The numbers that follow are not calculations or measurements: all are machine-learned estimates of what the specified method would give. Some random noise has been added.

Method: estimated HSE06; property: binding energy (cost of moving the two defects far apart, all species neutral); structure: the first-neighbour pair formed by interstitial Ti and an extra Nb atom between lattice sites in anatase TiO2; value: 0.0 eV.
Property: best-site segregation energy (interface minus semiconductor interior); system: S on a host lattice site at the boundary between Si(001) and a film of amorphous Nb2O5 (remark: an idealized interface; a learned potential made the glass); estimated r2SCAN value: -3.06 eV.
We report the estimated HSE06 pair dissociation energy (energy needed to split the neutral pair into isolated neutral defects) for the Zr_i defect immediately neighbouring the Mo interstitial in GeO2 (P42/mnm) as 0.4 eV.
Going by estimated r2SCAN+rVV10, the interfacial work of separation (both surfaces relaxed, impurity retained by the one that binds it more strongly) for Mg(0001) bonded to W-ended tungsten carbide-type WC(0001) with 1.4e15 atoms/cm² of C in between (remark: this method has passed no lab check, and failed one on pairs that react) should be 2.75 J/m².
Next is a single F interstitial placed at the Gd-on-SiGe(110) interface (remark: an idealized interface), where estimated r2SCAN puts the solute segregation energy (energy with the dopant at its preferred interface site less that with it in the semiconductor) at about -5.5 eV.
Modelling Be on the Ge sublattice located at the Ge(110)/V3Si boundary (remark: an idealized interface) with estimated r2SCAN, one finds that the segregation energy per atom (most stable interface position minus a position inside the semiconductor) is -1.0 eV.
Estimated r2SCAN | one N atom in an interstitial position sitting between the Pd2Ga (relaxed from COD 8102983) film and the Si(110) surface (remark: an idealized interface) | dopant segregation energy (positive if the dopant prefers the semiconductor interior to every interface site) | -1.27 eV
Based on estimated r2SCAN, the interface segregation energy for the O interstitial at the amorphous Ti0.8Zr0.2O2/Ge(001) interface (remark: an idealized interface; a learned potential made the glass) is estimated at about -1.40 eV.
With the estimated r2SCAN functional, the relaxed work of separation for an overlayer of Sb(0001) on La2O3(0001) (A-type sesquioxide structure) with Cl at a coverage of 3/4 ML at the buried interface (remark: not checked against measurements) works out to 0.5 J/m².
